| crystal | symmetry | case | functional | remark | result |
|---|---|---|---|---|---|
| Nb2Sn2Te2O13 | P-1 | - | ML-DFT (r2SCAN) | - | m_e* 1.46 m0 |
| K3Sc3P3Ir21Os2 | Imm2 | - | ML-DFT (r2SCAN) | - | bulk modulus K 148 GPa |
| Ba14Mg7BiSb7 | R3 | (2-1-16)-oriented surface | ML-DFT (r2SCAN) | - | γ_surf 0.48 J m⁻² |
| cubic copper(I) iodide (110)/lanthanum rhodate (001) stack | - | - | ML-r2SCAN+rVV10 with HSE06 band edges | - | band offset VBM(CuI) − VBM(LaRhO3) 0.33 eV |
| amorphous Ge29Si10In8Se53 | - | - | ML-r2SCAN+rVV10 | a learned potential made the glass | formation energy relative to the pure elements -0.24 eV per atom |
| bismuth sulfide (100) deposited on actinium chloride (10-10) | - | - | ML-r2SCAN+rVV10 | this method failed a lab check | W_sep 0.27 J m⁻² |
| LaCuAsS3 | Pmn21 | - | ML-DFT (r2SCAN) | - | ion-clamped dielectric constant (r²SCAN) 8.1 |
| Hf18C14Bi6NI | P31m | - | ML-r2SCAN, quasi-harmonic to first order | - | average linear CTE at 300 K (r2SCAN) 7.5 ×10⁻⁶ K⁻¹ |
| Zr6Ti3AgGe2N12 | R-3m | - | ML-DFT (r2SCAN) | - | mean linear CTE at 300 K 9.4 ×10⁻⁶ K⁻¹ |
| KGdHfO4 | Cmcm | (172) surface | ML-r2SCAN+rVV10 | - | γ_surf 1.11 J m⁻² |
| a-(CaO)0.55(TiO2)0.45 | - | - | ML-r2SCAN+rVV10 | a learned potential made the glass | formation energy relative to the pure elements -3.35 eV per atom |
| BiNaPtS3 | P212121 | (011)-oriented surface, from the bulk band edges | ML-hybrid DFT (HSE06) | - | E_vac − E_VBM 5.24 eV |
| NbTaCr | Imma | interstitial Cr diffusion, path: the easiest | ML-r2SCAN on a learned potential's paths | - | E_m 0.47 eV |
| 1L titanium trisulfide on a cobalt (0001) electrode | - | - | ML-r2SCAN+rVV10 with HSE06 band edges | this method failed a lab check | n-type SBH 0.12 eV |
| Er6IrI10 | P-1 | - | ML-r2SCAN+rVV10 | - | hole mass 1.99 m0 |
| BiBS3 | P21/c | - | ML-HSE06+D3 | - | predicted energy gap 2.23 eV |
| lead (111) in contact with indium tantalate (010) (wolframite type) | - | - | ML-r2SCAN+rVV10 | this method failed a lab check | W_sep 0.68 J m⁻² |
| ZnFeO(BO3) | Pnma | - | ML-hybrid DFT (HSE06) | - | optical permittivity ε_opt 4.07 |
| CdCr2O4 | Cmcm | (111) surface | ML-DFT (r2SCAN) | - | γ_surf 1.60 J m⁻² |
| Sr4Er2Si2Se2O9 | P-1 | absolute temperature 300 K | ML-DFT (r2SCAN) | - | lattice thermal conductivity κ_l in the absence of isotopic disorder 1.28 W/(m K) |
| FeIrRhO4 | Cmmm | - | ML-DFT (r2SCAN) | without LO-TO splitting | highest phonon wavenumber at q = 0 (without LO–TO splitting) 658 cm⁻¹ |
| CuMg30ZnO32 | P4/mmm | (102)-oriented surface, from the bulk band edges | ML-hybrid DFT (HSE06) | - | E_vac − E_VBM 5.33 eV |
| Sr2PmTlIn2Pd6 | R3m | - | ML-DFT (r2SCAN) | - | plasma frequency 4.29 eV |
| VMnZr4 | Pmma | (111)-oriented surface | ML-DFT (r2SCAN) | - | γ_surf 1.88 J m⁻² |